Estimates, from a fitted model

For each compound: ML-estimated thermal conductivity [W m⁻¹ K⁻¹]; ML-estimated average atomic volume [Å³]; ML-estimated incompressibility [GPa]; ML-estimated shear modulus [GPa]
monoclinic Ge$_2$O$_7$Pr$_2$ (space group C2/m, #12) is 2.5, 13.9, 125, 49.6
YPdGa is 14, 19.5, 97, 31.6
Zr$_{0.92}$Yb$_{0.2}$Ir$_{0.98}$Sb$_{0.9}$ is 3.7, 20, 153, 65
Hg$_{0.82}$Mg$_{0.18}$S is 0.9, 24, 57, 15.8
KAg$_5$Te$_3$ is 0.21, 26, 36.1, 11.1
V$_{0.96}$Re$_{0.04}$ is 28, 13.8, 174, 48.1
La$_4$MnGeIr$_4$O$_{17}$ is 2.4, 12.9, 159, 53
Sr2.83Ba0.05Fe0.09Mn0.03Al2Ge3O12 is 3.2, 12.8, 124, 61
Ba1.84Sr0.16CuF6 is 1.4, 15.1, 52, 23.3
Sr0.39Hg0.61Te is 0.52, 32, 33.8, 15.0
monoclinic LiGe$_2$GaO$_6$ (space group C2/c, #15) is 5.9, 11.0, 113, 59
tetragonal Mg$_{0.92}$Ba$_{0.08}$Al$_2$Te$_4$ (space group I$\bar{4}$, #82) is 1.6, 32, 30.3, 16.3
GeSn2P3 is 16, 22, 55, 37.1
PSO$_2$ is 4.8, 17.8, 12.6, 9.4
K$_2$As$_3$Te$_2$ is 0.8, 33, 17.5, 10.1
Er$_2$Tm$_2$Lu$_2$Ge$_6$O$_{21}$ is 3.2, 13.1, 150, 59